Estimates for ideal, clean interfaces

Compound	Method	Remark	Work per unit area to separate the interface into two free surfaces [J/m²]
P4/mmm MnGa(001) grown on Cmcm ScGe(001)	ML-predicted r2SCAN+rVV10	-	2.7
P4/mmm Sr2Nb5O9(001) grown on Pm-3m RbCaF3(100)	ML-predicted r2SCAN+rVV10	this method failed a lab check: work of separation	1.2